Estimates, from a fitted model

Table. ML-estimated specific resistance [μΩ cm].
AgAu2 2.8
cubic YPt3N (Pm-3m, no. 221) 76
CePSb3 120
Sc2Rh 62
Y0.06Mo0.94C1.007 63
TmPtAl 47
La2Ni 160
Re0.66W0.34O3 29
tetragonal YSi4 (P4/mbm, no. 127) 43
BaMoO2 90
YBiTe 56
Co3N 100
CeMn2In2 130
As0.08Bi1.92Dy6Mn 170
Zr3Ge 130
Nb3Bi0.6Sb0.4 110